PtCoO2 on GaN(10-10) by ML-r²SCAN -> interfacial energy -0.34 J/m2
VNi3 on BP(001) by ML-r²SCAN -> interfacial energy 1.27 J/m2
Sc5Sn3 on BP(001) by ML-r²SCAN -> interfacial energy 0.42 J/m2
NbB2 on c-BN(110) by ML-r²SCAN -> interfacial energy 3.87 J/m2